Estimates only: a machine-learned model predicted what each named method would give, and no value below is a calculation or measurement. Some random noise has been added.

Result for the 1NN complex of the As_Se substitutional defect with Hf at a site normally held by Mo in single-layer MoSe$_2$, ML-estimated HSE06 level, pair binding energy (energy of the isolated neutral defects minus that of the neutral pair): 0.6 eV.
For Li on the Si site neighboring interstitial O in disilicon dinitride oxide (Si2N2O) (Cmc2_1), the ML-estimated HSE06 E_bind for neutral defects (positive if bound) is 2.00 eV.
Next is a complex of a Ge-for-W substitution and Ta at an interstitial site (Ge_W–Ta_i) in tungstenite (WS2) (P63/mmc), where ML-estimated HSE06 puts the pairing energy (neutral defects, positive if bound) at 2.2 eV.
Our ML-estimated HSE06 estimate of the pair binding energy for neutral defects (> 0 is attractive) for a defect pair of a Ga substitutional on In and a Cl substitutional on O in bixbyite In2O3 (Ia-3, cubic) is 0.8 eV.
For interstitial Fe next to interstitial S in MgO (Fm-3m), we find the ML-estimated HSE06 E<sub>bind</sub> for neutral pair from neutral constituents (energy released on pairing) to be about 5.42 eV.
Note on interstitial W next to interstitial Zr in cubic BAs (F-43m): binding energy (positive if they attract) (between neutral defects) with ML-estimated HSE06 is 1.7 eV.
The ML-estimated HSE06 result for the E_bind for neutral pair from neutral constituents (positive means attraction) of the Pd-Ta pair (Pd_Ga–Ta_i) in CuAu-I ordered InGaAs2 (P-4m2, ordered alloy) is 2.01 eV.
If you need the binding energy of the complex for neutral pair from neutral constituents (positive if bound) for W at an interstitial site next to O-site Si (Wᵢ–Si_O) in monoclinic gallium(III) oxide, ML-estimated HSE06 gives 2.81 eV.
Going by ML-estimated HSE06, the binding energy of the complex (neutral defects, positive means attraction) for interstitial C next to interstitial Ti in rhombohedral LaAlO3 (R-3c) should be about 4.4 eV.
ML-estimated HSE06 predicts the E_bind for neutral pair from neutral constituents (energy cost of separating the pair) for a fluorine interstitial adjacent to an aluminum interstitial (F_i–Al_i) in CuAu-I ordered InGaAs2 (an ordered alloy) to be 1.7 eV.
For the P–Be complex (PGa–BeGa) in alpha-gallium(III) nitride, the binding energy of the complex (> 0 is attractive) for neutral defects at the ML-estimated HSE06 level of theory is 3.5 eV.
At the ML-estimated HSE06 level, the association energy (neutral pair from neutral constituents, positive = bound) for an arsenic-site vacancy adjacent to vanadium in an interstitial position in cubic GaAs is 2.2 eV.
Using ML-estimated HSE06, we find that the binding energy (positive if they attract) (between neutral defects) for Si incorporated on the Mo sublattice complexed with Se incorporated on the S sublattice in 2H-MoS2 (P63/mmc) is about 0.3 eV.
The value we adopt for the ML-estimated HSE06 binding energy (positive if they attract) (between neutral defects) of the complex formed by Mo at an interstitial site and As at the Se position in zinc-blende ZnSe (F$\bar{4}$3m) is 2.8 eV.
